{"compound": "Ca3SO6", "space_group": "R3, No. 146", "method": "ML-r²SCAN", "total (electronic + ionic) dielectric constant": 11.7}
{"compound": "LaPdPO", "space_group": "P4/nmm, No. 129", "method": "ML-r²SCAN", "ΔEf [eV per atom]": -2.09}